YSe on InGaP2(001) was studied in ML-r2SCAN with HSE06 band edges (remark: this method failed a lab check), where its electron barrier equals 0.86 eV.
Ta2Si on SiGe(110) was studied in ML-r2SCAN with HSE06 band edges (remark: this method failed a lab check), where its electron barrier equals 0.59 eV.